Surrogate-model predictions

{"formula": "Im-3m Cr(100) on Im-3m Mo(110)", "xc": "ML-estimated r2SCAN+rVV10", "work of separation per unit area [J m⁻²]": 3.89}
{"formula": "FeAs2 (001) covered by BiTi8O7 (010)", "xc": "ML-estimated r2SCAN+rVV10", "remark": "this method failed a lab check: work of separation", "work of separation per unit area [J m⁻²]": 2.11}
{"formula": "Al (110) covered by TiSi2 (111) (Fddd)", "xc": "ML-estimated r2SCAN+rVV10", "work of separation per unit area [J m⁻²]": 2.08}
{"formula": "Au(111) on Li2O(110) (antifluorite structure)", "xc": "ML-estimated r2SCAN+rVV10", "remark": "this method failed a lab check: a work of adhesion's change between two substrates", "interface separation energy [J m⁻²]": 0.91}
{"formula": "Pbam Y4C5(100) on R3m GeTe(11-20)", "xc": "ML-estimated r2SCAN+rVV10", "remark": "this method failed a lab check: work of separation", "work of separation per unit area [J m⁻²]": 1.28}
{"formula": "P63mc PbI2(0001) on P-3m1 AgScSe2(10-12)", "xc": "ML-estimated r2SCAN+rVV10", "work of separation per unit area [J m⁻²]": 0.25}
{"formula": "CaPtO3 (010) covered by Ta2C (01-11)", "xc": "ML-estimated r2SCAN+rVV10", "remark": "this method failed a lab check: work of separation", "work of separation per unit area [J m⁻²]": 2.97}
{"formula": "HfH2 (101) covered by ZrAl3 (101)", "xc": "ML-estimated r2SCAN+rVV10", "work of separation per unit area [J m⁻²]": 2.3}
{"formula": "PdCoO2 (01-15) covered by Zr9S2 (001)", "xc": "ML-estimated r2SCAN+rVV10", "work of separation per unit area [J m⁻²]": 4.87}
{"formula": "I-42d ZnSiAs2(110) on Pmc21 InGaN2(100) [wurtzite (11-20)]", "xc": "ML-estimated r2SCAN+rVV10", "work of separation per unit area [J m⁻²]": 1.38}
{"formula": "HfS3 (001) covered by SrCO3 (001)", "xc": "ML-estimated r2SCAN+rVV10", "work of separation per unit area [J m⁻²]": 0.29}
{"formula": "Ho (0001) covered by V3Sn (111)", "xc": "ML-estimated r2SCAN+rVV10", "work of separation per unit area [J m⁻²]": 3.32}
{"formula": "MgAl2O4 (100) covered by ZrS (001)", "xc": "ML-estimated r2SCAN+rVV10", "remark": "this method failed a lab check: work of separation", "work of separation per unit area [J m⁻²]": 1.38}
{"formula": "NaErS2 (10-14) covered by HoAs (100)", "xc": "ML-estimated r2SCAN+rVV10", "remark": "this method failed a lab check: work of separation", "work of separation per unit area [J m⁻²]": 1.35}
{"formula": "Se (10-10) covered by Nb21S8 (100)", "xc": "ML-estimated r2SCAN+rVV10", "remark": "this method failed a lab check: work of separation", "work of separation per unit area [J m⁻²]": 2.8}
{"formula": "P6222 TaGe2(10-11) on R-3m Pt2Te3(0001)", "xc": "ML-estimated r2SCAN+rVV10", "work of separation per unit area [J m⁻²]": 0.9}